Neural-network predictions (not simulated directly)

Calculations on Fr2LiUTi2Br6Cl6 [P-1] with ML-r²SCAN+U+rVV10 yield an average electron effective mass of 11 m0.
Calculations on a-Mg-Si-O-N (cation ratio Mg:Si = 63:37, N/(N+O) = 0.38) with ML-r²SCAN+rVV10 (remark: a learned potential made the glass) yield a formation energy of -2.2 eV per atom.